Estimates, from a fitted model

# ML-estimated formation enthalpy [eV/atom]; ML-estimated volume per atom [Å³]; ML-estimated melting point T_m [K]; ML-estimated characteristic Debye temperature [K]; ML-estimated bulk modulus [GPa]
CaK$_2$SO$_5$ | -2.39 15.3 1307 380 46.5
In$_3$Ge | -0.03 25 445 140 46.6
Ru$_2$GeO$_6$ | -1.33 10.2 1511 580 247
NaCa$_2$GaFe$_2$O$_7$ | -2.34 12.5 1554 450 112
CeCd$_3$ | -0.31 24 1167 190 57
Ru3Te4 (R-3m) | -0.27 22 1354 220 72
LuRhO4 | -2.15 11.3 1720 390 181
LuIn$_2$ | -0.49 24 1370 200 68